{"compound": "non-crystalline Ge11.7Si8B7.4P6.4O66.5", "method": "ML-r²SCAN+rVV10", "remark": "a learned potential made the glass", "dens. [g/cm3]": 2.8}
{"compound": "non-crystalline Hf32.5Na1.7O65.8", "method": "ML-r²SCAN+rVV10", "remark": "a learned potential made the glass", "dens. [g/cm3]": 9.3}
{"compound": "non-crystalline Si27.8Mg11.4O48.7N12.2", "method": "ML-r²SCAN+rVV10", "remark": "a learned potential made the glass", "dens. [g/cm3]": 2.7}
{"compound": "amorphous Ge17Sb11Se64S8", "method": "ML-r²SCAN+rVV10", "remark": "a learned potential made the glass", "dens. [g/cm3]": 4.3}
{"compound": "amorphous Si52B24Ca14Zr10 oxide", "method": "ML-r²SCAN+rVV10", "remark": "a learned potential made the glass", "dens. [g/cm3]": 2.6}
{"compound": "non-crystalline Bi21.9B21O42.9N14.3", "method": "ML-r²SCAN+rVV10", "remark": "a learned potential made the glass", "dens. [g/cm3]": 6.3}
{"compound": "amorphous iron-phosphorus (68 at.% Fe and 32 at.% P)", "method": "ML-r²SCAN", "remark": "a learned potential made the glass", "dens. [g/cm3]": 6.8}
{"compound": "non-crystalline zirconium-tantalum-silicon-nitrogen (54 at.% Zr, 4 at.% Ta, 12 at.% Si and 30 at.% N)", "method": "ML-r²SCAN", "remark": "a learned potential made the glass", "dens. [g/cm3]": 6.6}
{"compound": "non-crystalline Ta26.7Al2.6O70.7", "method": "ML-r²SCAN+rVV10", "remark": "a learned potential made the glass", "dens. [g/cm3]": 7.2}
{"compound": "non-crystalline W15Ti13.3O71.7", "method": "ML-r²SCAN+rVV10", "remark": "a learned potential made the glass", "dens. [g/cm3]": 5.0}
{"compound": "non-crystalline Si29.5Mg8.8O49.3N12.3", "method": "ML-r²SCAN+rVV10", "remark": "a learned potential made the glass", "dens. [g/cm3]": 2.6}
{"compound": "non-crystalline sodium-silicon-tellurium (17 at.% Na, 51 at.% Si and 32 at.% Te)", "method": "ML-r²SCAN+rVV10", "remark": "a learned potential made the glass", "dens. [g/cm3]": 3.8}
{"compound": "non-crystalline Sn23.9Zn7.2Al2.5Zr2.5O63.8", "method": "ML-r²SCAN+rVV10", "remark": "a learned potential made the glass", "dens. [g/cm3]": 6.2}
{"compound": "amorphous As24Te63Se13", "method": "ML-r²SCAN+rVV10", "remark": "a learned potential made the glass", "dens. [g/cm3]": 5.4}
{"compound": "amorphous Y70Al21B9 oxide", "method": "ML-r²SCAN+rVV10", "remark": "a learned potential made the glass", "dens. [g/cm3]": 4.6}
{"compound": "non-crystalline B19.2P10.1Si5.6O65.2", "method": "ML-r²SCAN+rVV10", "remark": "a learned potential made the glass", "dens. [g/cm3]": 2.2}
{"compound": "non-crystalline Ta26.7Ba3.3O70", "method": "ML-r²SCAN+rVV10", "remark": "a learned potential made the glass", "dens. [g/cm3]": 7.4}
{"compound": "non-crystalline Ti22.9Hf6.2Bi5.1O65.8", "method": "ML-r²SCAN+rVV10", "remark": "a learned potential made the glass", "dens. [g/cm3]": 5.9}
{"compound": "amorphous Pb31Ti29Si27Nb13 oxide", "method": "ML-r²SCAN+rVV10", "remark": "a learned potential made the glass", "dens. [g/cm3]": 5.1}
{"compound": "amorphous In54Y22Si19Sn5 oxide", "method": "ML-r²SCAN+rVV10", "remark": "a learned potential made the glass", "dens. [g/cm3]": 5.7}
{"compound": "non-crystalline Hf24.5Zr7.3Ta1.3O66.9", "method": "ML-r²SCAN+rVV10", "remark": "a learned potential made the glass", "dens. [g/cm3]": 8.6}
{"compound": "non-crystalline Sr25.5P12.3Al7.8O27.2N27.2", "method": "ML-r²SCAN+rVV10", "remark": "a learned potential made the glass", "dens. [g/cm3]": 4.0}
{"compound": "amorphous hafnium-tungsten-nickel (39 at.% Hf, 32 at.% W and 29 at.% Ni)", "method": "ML-r²SCAN", "remark": "a learned potential made the glass", "dens. [g/cm3]": 14.7}
{"compound": "amorphous nickel-tungsten-silicon (51 at.% Ni, 23 at.% W and 26 at.% Si)", "method": "ML-r²SCAN", "remark": "a learned potential made the glass", "dens. [g/cm3]": 10.9}